Properties predicted by machine learning for materials that may not exist (not simulated directly).

formula & theory & interface energy per unit area [J/m^2] \\
\hline
TiPt$_{3}$ in contact with GaP (001) & ML-r²SCAN & 0.78 \\
NbCr$_{2}$ in contact with Ga$_{2}$AsSb (001) & ML-r²SCAN & 0.67 \\
RhSn$_{2}$ in contact with Ge (111) & ML-r²SCAN & 0.64 \\
YB$_{12}$ in contact with InP (001) & ML-r²SCAN & 1.40 \\